film of Cmc2₁ Cs₂S₃(110) on R3̄m Ba₃As₂O₈(0001); ML-r2SCAN+rVV10 with HSE06 band edges; valence band lineup (film measured from the substrate): 2.33 eV
film of R3m MoS₂(0001) on R3̄m YOF(0001); ML-r2SCAN+rVV10 with HSE06 band edges; valence band lineup (film measured from the substrate): 1.76 eV
film of C2/m AlNbO₄(001) on I4/m Ba₂CaWO₆(110); ML-r2SCAN+rVV10 with HSE06 band edges; valence band lineup (film measured from the substrate): -0.67 eV
film of Cmcm BaCu₄S₃(010) on P4mm BaTiO₃(110); ML-r2SCAN+rVV10 with HSE06 band edges; valence band lineup (film measured from the substrate): 2.82 eV
film of Fm3̄m MnSe(100) on P4/nmm BaHCl(001); ML-r2SCAN+rVV10 with HSE06 band edges; valence band lineup (film measured from the substrate): 1.96 eV
film of P6₃/mmc GaS(0001) on C2/m Ga₂O₃(100); ML-r2SCAN+rVV10 with HSE06 band edges; valence band lineup (film measured from the substrate): 1.90 eV
film of P3̄m1 SrMg₂N₂(0001) on Pm3̄m KHgF₃(100); ML-r2SCAN+rVV10 with HSE06 band edges; valence band lineup (film measured from the substrate): 1.49 eV
P42/nmc Zn3P2(001) on I4/mcm Ba3SiO5(001); ML-r2SCAN+rVV10 with HSE06 band edges; valence band lineup (film measured from the substrate): 1.87 eV
Pca21 ZrO2(100) on Pnma GeSe(100), fit 3; ML-r2SCAN+rVV10 with HSE06 band edges; valence band lineup (film measured from the substrate): -3.35 eV
Ia-3 Sc2O3(100) on I4mm Pb2ZrTiO6(110) [perovskite (100)]; ML-r2SCAN+rVV10 with HSE06 band edges; valence band lineup (film measured from the substrate): -1.01 eV
I4/mmm Ba2ZrO4(001) on Fm-3m Cs2TeCl6(111); ML-r2SCAN+rVV10 with HSE06 band edges; valence band lineup (film measured from the substrate): 1.56 eV
film of Pnma LaAsTe(100) on Fm3̄m Mg₂Sn(110); ML-r2SCAN+rVV10 with HSE06 band edges; valence band lineup (film measured from the substrate): -0.43 eV
film of I4̄2d CuAlSe₂(101) on P6₃/mmc MoSe₂(0001), lattice match 2; ML-r2SCAN+rVV10 with HSE06 band edges; valence band lineup (film measured from the substrate): -0.34 eV
film of Fm3̄m LiH(100) on P6₃/mmc SrCuAs(101̄0), lattice match 2; ML-r2SCAN+rVV10 with HSE06 band edges; valence band lineup (film measured from the substrate): -2.42 eV
Pnma PrScO3(100) on Fm-3m BaF2(110); ML-r2SCAN+rVV10 with HSE06 band edges (remark: 4f levels left out); valence band lineup (film measured from the substrate): 3.31 eV
film of R3̄m B₆As(0001) on P4₂/mnm FeF₂(001), lattice match 2; ML-r2SCAN+rVV10 with HSE06 band edges; valence band lineup (film measured from the substrate): -0.02 eV